Estimates, from a fitted model

compound | ML-estimated shear modulus [GPa]
Al2O9Ti9 | 101
Ni2Sn2TiZn | 56
HfN0.931O0.049 [Fm-3m] | 163
Co3N | 78
Br9Ca3Cs3I3Sb | 6.5
Cr2Sb5F21 | 15.1
Cu2O4Si [Pnma, #62] | 52
Ge2LaPrPt | 42.0
BaNiBP2H3O10 | 40.5
BeP2Si | 72
NO4Yb | 31.9
H2La2Mn4O18Si4Sn [P-1, #2] | 50
Ag2BeF4 | 10.6
ScSr2PCoO3 | 54
PrNi4Ge | 52
GaMn6Sb7Sr3 | 23.6
Cs0.36Rb0.64CaF3 | 27.2
La2Ti3 | 20.8
Ca3Ga7Mo5Ni4 | 54
I2O7 | 23.7
Cd0.03Mg0.97O | 121
F2InSb | 17.5
S3SnSr | 28.3
C4GaSiTi6 | 134
Li0.398Ag1.592Te | 11.9
H2S2Sr | 10.6
Co0.96Fe0.04 | 78
LuNbV [Im-3m, #229] | 30.9
Cu4V | 57
BaNi2As1.8P0.2 | 31.3
Zr3Ni1.9Mn0.1 [P4/mbm, #127] | 37.7
Be2GeS4 [R-3, #148] | 37.2